Approximate values: calculated results with some random noise added.

Note that the approximate r2SCAN (VASP, relaxed) change in electron Schottky barrier height for substitutional Sn on Si site 1 (4 Si neighbors) in the film of the amorphous Ti0.33Si0.67/Si contact (sample 3) is 0.19 eV.
The predicted change in electron Schottky barrier height for As for Si in plane 2 (site 7, with 2 Ti and 4 Si as neighbours) at a contact of amorphous Ti0.50Si0.50 on Si, wide sample 1, using approximate r2SCAN (Ansatz, on VASP's structure, k points: 3), is 0.0 eV.
The table lists the approximate HSE06 + SOC change in electron Schottky barrier height for Se at film void site 2 (neighbors Ti ×2, Si ×6) in a-Ti0.50Si0.50/Si contact stack sample #1 as 0.08 eV.
The change in electron Schottky barrier height that approximate r2SCAN (VASP, relaxed) assigns to Se for Si in the film (site 4, with 5 Ti and 2 Si as neighbours) at a contact of amorphous Ti0.50Si0.50 on Si, sample 10 is -0.25 eV.
When Sn for Si in plane 1 (site 1, with 3 Ti, 2 Ge and 1 Si as neighbours) at a contact of amorphous Ti0.62(Si,Ge)0.38 on Si0.5Ge0.5, sample 3 is treated with approximate HSE06 + SOC, the change in electron Schottky barrier height is about -0.21 eV.
If you need the change in electron Schottky barrier height for Si-site Al at the junction of amorphous Ti0.33(Si,Ge)0.67 with Si0.5Ge0.5 (sample no. 3, layer 2, site no. 1, local environment: 2 Ge, 2 Si), approximate HSE06 + SOC gives about 0.37 eV.
